Ca3 O7 Si2 (Ima2)
functional: ML-HSE06
refr. index: 1.641

Mg9Zn3Rh2O10 (Pmc21)
functional: ML-r2SCAN
net magnetic moment μ: 0.000 Bohr magnetons per atom

Bi14 Mo5 O36 (C2)
functional: ML-r2SCAN + spin-orbit coupling
spin-orbit-induced spin splitting in the valence band: 3.20 meV

Pa1 S4 Y1 (C2/m)
functional: ML-r2SCAN + spin-orbit coupling
linear spin-splitting coefficient for holes: 0.0000 eV Å

junction between CdSe0.375Te0.625 and Cd0.6875Mg0.3125Te on a (001) CdTe substrate
functional: ML-HSE06 + spin-orbit coupling
estimated band gap E_g of CdSe0.375Te0.625: 1.05 eV

wurtz-stannite Cu2MgSiS4
functional: ML-r2SCAN
C66: 28.0 GPa

MgZr7Ga6Fe (P4/mmm)
functional: ML-r2SCAN
minimum reflectance of the dip: 49.0 %

Dy2Ru2Si2B (C2/m)
functional: ML-r2SCAN
lightness (L*): 72.2